Machine-learning estimates, not calculations

{"compound": "diamond cubic Si", "space_group": "Fd-3m", "system": "Ag on Si's site next to interstitial N", "method": "estimated HSE06", "remark": "shallow levels aren't counted", "(+1/0) defect level above the top of the valence band [eV]": 0.21}
{"compound": "MgO", "space_group": "Fm-3m", "system": "P on Mg's site next to Ti on Mg's site", "method": "ML-predicted HSE06", "remark": "shallow levels aren't counted", "(+2/+1) defect level above the top of the valence band [eV]": 4.37}
{"compound": "sapphire (Al₂O₃)", "system": "Li replacing Al neighboring Ge replacing Al", "method": "ML-HSE06", "remark": "shallow levels aren't counted", "(-1/-3) defect level above the top of the valence band [eV]": 6.52}
{"compound": "Ge", "system": "Zn at a substitutional site neighboring Mg at a substitutional site", "method": "ML-predicted HSE06", "remark": "shallow levels aren't counted", "(-1/-2) defect level above the top of the valence band [eV]": 0.15}
{"compound": "Al1 N1", "system": "interstitial N neighboring an Al-on-N antisite defect", "method": "estimated HSE06", "remark": "shallow levels aren't counted", "(+4/+3) defect level above the top of the valence band [eV]": 0.57}
{"compound": "hexagonal BN", "system": "Cl interstitial neighboring C replacing B", "method": "ML-predicted HSE06", "remark": "shallow levels aren't counted", "(+1/0) defect level above the top of the valence band [eV]": 2.03}
{"compound": "orthorhombic Hf1 O2", "space_group": "Pca2₁", "system": "Ta replacing Hf neighboring Sc replacing Hf", "method": "ML-predicted HSE06", "remark": "shallow levels aren't counted", "(-1/-2) defect level above the top of the valence band [eV]": 5.35}
{"compound": "alpha-quartz SiO2", "space_group": "P3221", "system": "P on O's site next to interstitial H", "method": "surrogate HSE06", "remark": "shallow levels aren't counted", "(+2/+1) defect level above the top of the valence band [eV]": 1.39}
{"compound": "monoclinic ZrO₂", "system": "Na replacing Zr neighboring Ba replacing Zr", "method": "ML-estimated HSE06", "remark": "shallow levels aren't counted", "(+1/0) defect level above the top of the valence band [eV]": 0.71}
{"compound": "CaF2", "space_group": "Fm-3m", "system": "Se on F's site next to interstitial H", "method": "ML-estimated HSE06", "remark": "shallow levels aren't counted", "(+3/+2) defect level above the top of the valence band [eV]": 1.26}
{"compound": "Ga1 N1", "system": "Se replacing N neighboring C replacing Ga", "method": "estimated HSE06", "remark": "shallow levels aren't counted", "(+2/+1) defect level above the top of the valence band [eV]": 2.59}
{"compound": "In1 P1", "system": "Sc replacing In neighboring a P-on-In antisite defect", "method": "ML-HSE06", "remark": "shallow levels aren't counted", "(+2/+1) defect level above the top of the valence band [eV]": 0.94}
{"compound": "cubic Sc₂O₃", "system": "Ti replacing Sc neighboring Na replacing Sc", "method": "ML-predicted HSE06", "remark": "shallow levels aren't counted", "(-1/-2) defect level above the top of the valence band [eV]": 4.61}
{"compound": "rhombohedral LaAlO₃", "system": "Ni interstitial neighboring the H interstitial", "method": "estimated HSE06", "remark": "shallow levels aren't counted", "(+5/+4) defect level above the top of the valence band [eV]": 0.41}
{"compound": "Te1 Zn1", "system": "C interstitial neighboring As replacing Te", "method": "ML-estimated HSE06", "remark": "shallow levels aren't counted", "(+1/-1) defect level above the top of the valence band [eV]": 0.83}
{"compound": "4H-SiC", "system": "Sc replacing Si neighboring Nb replacing Si", "method": "estimated HSE06", "remark": "shallow levels aren't counted", "(0/-1) defect level above the top of the valence band [eV]": 2.27}